Estimates for ideal, clean interfaces

According to ML-estimated r²SCAN+rVV10, hexagonal K3P(10-10) on top of tetragonal KAgO(101) has an interface separation energy of 0.47 J/m^2.

At the ML-estimated r²SCAN+rVV10 level, Cmcm VB(001) on Im-3m Nb(111) shows an interface separation energy of 5.28 J/m^2.

According to ML-estimated r²SCAN+rVV10, tetragonal V8N(100) on top of cubic Dy2O3(110) (remark: this method failed a lab check: work of separation) has an interface separation energy of 2.51 J/m^2.

According to ML-estimated r²SCAN+rVV10, orthorhombic LaRh(111) on top of fcc Pt(110) has an interface separation energy of 4.23 J/m^2.